At the ML-r2SCAN level, Sc3Ni2Si4 (Pnma) shows an electron-phonon resistivity at 300 K of 64 μΩ·cm.
At the ML-PBEsol level, AlPd3 (I4/mmm) shows an electron-phonon resistivity at 300 K of 12.1 μΩ·cm.
At the ML-r2SCAN level, Sc2Ta10Al6Cu3Pd (Cm) shows an electron-phonon resistivity at 300 K of 99 μΩ·cm.
At the ML-r2SCAN level, MoBe22 (Fd-3m) shows an electron-phonon resistivity at 300 K of 16.0 μΩ·cm.
At the ML-r2SCAN level, La2Si3 (Imm2) shows an electron-phonon resistivity at 300 K of 60 μΩ·cm.
According to ML-PBEsol, Fe3Rh4Ga (P4/mmm) has an electron-phonon resistivity at 300 K of 9.4 μΩ·cm.
According to ML-r2SCAN, Zr3BeN (R3m) has an electron-phonon resistivity at 300 K of 57 μΩ·cm.
At the ML-r2SCAN level, Mn2CdInGa2 (I4mm) shows an electron-phonon resistivity at 300 K of 33.8 μΩ·cm.
According to ML-r2SCAN, Hf2Pd3 (Cmcm) has an electron-phonon resistivity at 300 K of 30.2 μΩ·cm.
According to ML-r2SCAN, Sc2Au3Co5 (Cmc21) has an electron-phonon resistivity at 300 K of 42.6 μΩ·cm.
According to ML-r2SCAN, Y3Pd2Ge4 (P63/mmc) has an electron-phonon resistivity at 300 K of 54 μΩ·cm.
At the ML-PBEsol level, Ti2Al11CuPt3 (Fm-3m) shows an electron-phonon resistivity at 300 K of 31.8 μΩ·cm.
At the ML-PBEsol level, YSc2Ga (Cmcm) shows an electron-phonon resistivity at 300 K of 112 μΩ·cm.
At the ML-PBEsol level, ZrPtCu4 (F-43m) shows an electron-phonon resistivity at 300 K of 29.9 μΩ·cm.
According to ML-r2SCAN, Mg5Zn10Ir3Pt12 (Cmm2) has an electron-phonon resistivity at 300 K of 12.3 μΩ·cm.
At the ML-r2SCAN level, Cs2Ni2PuS4 (C2/m) shows an electron-phonon resistivity at 300 K of 112 μΩ·cm.